Surrogate-model predictions

surrogate r²SCAN+rVV10 gives F-43m ScNiSb(100) on P4/nmm PbClF(001) a work of separation of 1.1 J/m². surrogate r²SCAN+rVV10 gives BaMoO4 (101) with an Ir (100) overlayer (remark: this method failed a lab check: work of separation) a work of separation of 0.9 J/m². surrogate r²SCAN+rVV10 predicts that NdPO4 (001) with an Ag2GeS3 (100) overlayer has a work of separation of 0.4 J/m². surrogate r²SCAN+rVV10 predicts that ScPt (111) with a NbO (100) overlayer has a work of separation of 3.1 J/m². surrogate r²SCAN+rVV10 predicts that Ag3AsSe3 (11-20) with a c-BN (110) overlayer has a work of separation of 0.4 J/m². surrogate r²SCAN+rVV10 predicts that Bi2Te3 (0001) with a Mg4Ta2O9 (0001) overlayer has a work of separation of 0.4 J/m². surrogate r²SCAN+rVV10 gives BeS (110) with a TaP (103) overlayer (remark: this method failed a lab check: work of separation) a work of separation of 0.5 J/m². surrogate r²SCAN+rVV10 predicts that Fe (110) with a PtCoO2 (11-20) overlayer has a work of separation of 3.2 J/m².